Estimated by a model fitted to DFT

{"compound": "β-Ga2O3", "space_group": "C2/m", "system": "Cu at a site normally held by Ga directly beside one Ga atom in an interstitial position", "method": "estimated HSE06", "binding energy (positive if they attract) (between neutral defects) [eV]": 6.57}
{"compound": "cubic GaP", "system": "In on Ga's site next to a vacancy of Ga", "method": "ML-estimated HSE06", "pair binding energy at total charge 0 [eV]": 0.15}
{"compound": "BeO", "space_group": "P63mc", "system": "Lu(i) with charge +3, wurtzite", "method": "estimated r2SCAN", "long-range migration barrier [eV]": 2.51}
{"compound": "rock-salt MgO", "system": "interstitial F in the first coordination shell of substitutional B on the Mg site", "method": "ML-predicted HSE06", "remark": "shallow levels aren't counted", "charge transition level (0/-2) below the conduction band minimum [eV]": 0.26}
{"compound": "α-Al2O3", "system": "interstitial Cu beside a C_Al substitution", "method": "ML-estimated HSE06", "binding energy (positive if they attract) (C_Al(+1) + Cu_i(+2) → C_Al–Cu_i(+3)) [eV]": 0.57}
{"compound": "diamond cubic Si", "system": "Cr interstitial paired with the Bi_Si substitutional defect at nearest-neighbour distance", "method": "estimated HSE06", "binding energy at E_F = the conduction band's bottom [eV]": 0.26}
{"compound": "rutile SnO2", "space_group": "P42/mnm", "system": "As at a Sn site paired with a Co interstitial", "method": "ML-HSE06", "remark": "shallow levels aren't counted", "ε(+3/+2) − E_V [eV]": 1.55}
{"compound": "SiC", "space_group": "P63mc", "system": "cadmium migration by the vacancy mechanism, 4H, on C's site, paired with a vacancy of C, charge 0", "method": "estimated r2SCAN", "migration barrier [eV]": 4.89}
{"compound": "monoclinic HfO2", "system": "N_i interstitial beside substitutional P on the Hf sublattice", "method": "estimated HSE06", "binding energy evaluated at the host's own trapped hole's level [eV]": 1.62}
{"compound": "zinc-blende CdTe", "system": "cadmium vacancy beside a Re_Cd substitution", "method": "surrogate HSE06", "remark": "shallow levels aren't counted", "+1/-1 ionization level above the VBM [eV]": 0.32}
{"compound": "NiSi", "space_group": "Pnma", "system": "O migration by the vacancy mechanism, orthorhombic, on Si's site, paired with a vacancy of Si", "method": "ML-r2SCAN", "energy barrier for diffusion (excluding formation) [eV]": 1.46}
{"compound": "HfSiO4", "space_group": "I41/amd", "system": "complex of Na in place of one Hf atom and P at a Si site", "method": "ML-HSE06", "binding energy (positive if they attract) (Fermi level at the conduction band's bottom) [eV]": -2.55}
{"compound": "sinoite (Si2N2O)", "system": "F_N-La_Si complex", "method": "estimated HSE06", "remark": "shallow levels aren't counted", "transition level below conduction band (+1/-1) [eV]": 2.9}
{"compound": "InGaZnO4", "space_group": "P2/m", "system": "Li on In's site next to Ti on Ga's site, an ordered alloy", "method": "ML-HSE06", "neutral binding energy [eV]": 2.75}
{"compound": "NiSi2", "space_group": "Fm-3m", "system": "vacancy-assisted Be on Ni sites (with V_Ni), fluorite-type", "method": "surrogate r2SCAN", "activation energy for migration [eV]": 3.06}
{"compound": "zinc-blende InP", "system": "interstitial W atoms in the +2 charge state", "method": "ML-estimated HSE06", "migration barrier [eV]": 1.35}
{"compound": "alpha-quartz SiO2", "space_group": "P3221", "system": "nearest-neighbor pair of a N_O substitution and substitutional Al on the Si sublattice", "method": "surrogate HSE06", "binding energy with pair and constituents neutral [eV]": 1.55}
{"compound": "monoclinic ZrO2", "system": "1NN complex of the B_Zr substitutional defect with one In atom in place of a host Zr atom", "method": "ML-predicted HSE06", "pair binding energy at total charge -2 [eV]": 0.12}
{"compound": "HfZrO4", "space_group": "Pc", "system": "complex of a vacant O site and the Zn_Zr substitutional defect at nearest-neighbour separation, an ordered alloy", "method": "estimated HSE06", "fixed-charge binding energy (q = 0) [eV]": 1.74}
{"compound": "2H-MoS2", "space_group": "P63/mmc", "system": "nearest-neighbor pair of a F atom at an interstitial site and a Cl atom occupying a S site", "method": "ML-predicted HSE06", "binding energy at E_F = the valence band's top [eV]": 0.73}
{"compound": "rutile GeO2", "space_group": "P42/mnm", "system": "N_O-S_O complex", "method": "ML-estimated HSE06", "remark": "shallow levels aren't counted", "transition level for 0/-1 relative to the VBM [eV]": 2.31}
{"compound": "zinc-blende AlAs", "system": "Re_Al + V_Al complex with charge -1", "method": "surrogate r2SCAN", "migration barrier [eV]": 2.29}
{"compound": "litharge-type SnO", "system": "nearest-neighbor pair of P on the O site and As substituting for O", "method": "estimated HSE06", "remark": "shallow levels aren't counted", "thermodynamic charge transition level (+2/+1) from the valence band [eV]": 0.21}
{"compound": "wurtzite ZnO", "system": "interstitial Co paired with a N_i interstitial", "method": "ML-predicted HSE06", "remark": "shallow levels aren't counted", "+2/+1 charge-state transition energy above the VBM [eV]": 1.36}